Machine-learning estimates, not calculations

{"formula": "LaRu₂(100)/LaGaO₃(100) interface", "xc": "estimated r2SCAN+rVV10", "remark": "this method failed a lab check: work of separation", "work of separation [J/m²]": 1.8}
{"formula": "SrNb₄O₆(001)/RuP₂(010) interface", "xc": "estimated r2SCAN+rVV10", "remark": "this method failed a lab check: work of separation", "work of separation [J/m²]": 1.4}
{"formula": "SiS₂(100)/ZnPdF₆(01-12) interface", "xc": "estimated r2SCAN+rVV10", "work of separation [J/m²]": 0.2}
{"formula": "SrSnO₃(001)/ZrOS(110) interface", "xc": "estimated r2SCAN+rVV10", "work of separation [J/m²]": 1.8}